Predictions of a model fitted to DFT for known or invented materials (not simulated directly):

Calculations on the interface between crystalline Au3Ta and a-Al2O3 with ML-r2SCAN meta-GGA (remark: a learned potential made the glass; this method failed a lab check) yield an effective work function of 4.64 eV.
With ML-r2SCAN meta-GGA, we obtain for the interface between crystalline V3ZrC4 and a-HfO2 (remark: a learned potential made the glass; this method failed a lab check) an effective work function of 4.37 eV.
With ML-r2SCAN meta-GGA, we obtain for the interface between crystalline ScZrN2 and a-HfO2 (remark: a learned potential made the glass; this method failed a lab check) an effective work function of 3.45 eV.
With ML-r2SCAN meta-GGA, we obtain for the interface between largely disordered CaMn and a-Al2O3, with 2 interfacial O atoms per nm² (remark: a learned potential made the glass; this method failed a lab check) an effective work function of 3.19 eV.